Ir$_{4}$Si$_{5}$(001) [P2$_{1}$/m]/Si$_{3}$N$_{4}$(10$\bar{1}$0) [P6$_{3}$/m], fit 2
functional: ML-r²SCAN+rVV10 with HSE06 band edges
remark: this method failed a lab check
Φ$_{Bn}$: 3.51 eV

Zn$_{0.1875}$Cd$_{0.8125}$Se/In$_{0.625}$Al$_{0.375}$As heterostructure, strained to GaAs (001)
functional: ML-HSE06 + spin-orbit coupling
remark: this method failed a lab check
valence band offset E$_{v}$(Zn$_{0.1875}$Cd$_{0.8125}$Se) − E$_{v}$(In$_{0.625}$Al$_{0.375}$As): -0.68 eV

rhombohedral BeWN$_{2}$ (space group R3m)
functional: ML-r2SCAN
estimated E$_{gap}$: 1.45 eV

monoclinic Na$_{2}$SmZn$_{2}$As$_{2}$S$_{8}$ (space group Cc)
functional: ML-r2SCAN
shear modulus of elasticity: 14.8 GPa

monoclinic Mn$_{2}$RhIr$_{6}$ (space group C2/m)
functional: ML-r2SCAN
estimated E$_{gap}$: 0.00 eV

monoclinic ThTiZn$_{4}$O$_{8}$ (space group C2/m)
functional: ML-r2SCAN
orientation-averaged linear expansion coefficient α(300 K): 7.4 ×10⁻⁶ K⁻¹

BaCd2Sb3As (space group P-42m)
functional: ML-r2SCAN
r2SCAN electronic dielectric constant: 14.5

HfB4O8 (space group C2/c), Hf migration by the interstitial mechanism, charge: 2, path: the easiest
functional: ML-r²SCAN on a learned potential's paths
activation barrier for hopping: 2.64 eV